Learned estimates of DFT results

Compound, Symmetry, Functional, Magnetic moment [μB per atom]
NiAs4Te8, "C2/m, No. 12", ML-r²SCAN, 0.000
Zn2Pt2Y, "Fddd, No. 70", ML-r2SCAN+rVV10, 0.000